Task: estimate the ML-r2SCAN meta-GGA result for tantalum dioxyfluoride in Cc.
Answer: ion-clamped dielectric constant 4.0

Q: What does ML-HSE06 hybrid DFT give for BaZrTeO5 in C2/c?
A: The ion-clamped dielectric constant is 4.0.

Task: estimate the ML-HSE06 hybrid DFT result for Li8SiO6 in P63cm.
Answer: ion-clamped dielectric constant 2.5

Task: estimate the ML-HSE06 hybrid DFT result for TaZnFeMo2O9 in Cm.
Answer: ion-clamped dielectric constant 5.7